Values estimated by a neural network.

[ML-r²SCAN] Zr3Ru on amorphous Al2O3 (remark: a learned potential made the glass; this method failed a lab check): effective metal work function = 3.7 eV
[ML-HSE06] Li3FeF6 [R-3], S on the F site (remark: further charges may be stable): transition level ε(+/0) measured from the VBM = 3.1 eV
[ML-r2SCAN+rVV10] Ba4MgNiTe2O12 [R-3m]: E_form = -2.4 eV atom⁻¹
[ML-r2SCAN+rVV10 with HSE06 band edges] InAl3Sb4 [P-43m], Si on the Al site, in the growth regime where the defect forms most readily (remark: further charges may be stable): formation energy ΔE_f with the Fermi level at the center of the bandgap = 0.9 eV
[ML-r²SCAN] CaY2Se4 [P2/m]: incompressibility = 45 GPa
[ML-r²SCAN] Zr5TiZn6 [Cmmm]: E_form = -0.3 eV atom⁻¹
[ML-r²SCAN] a-HfSiO4 with a crystalline AlRu overlayer, with 2 O/nm² at the interface (remark: a learned potential made the glass; this method failed a lab check): effective metal work function = 4.6 eV
[ML-r²SCAN] Co3As [P6322]: average linear thermal expansion coefficient at 300 K = 15 ppm/°C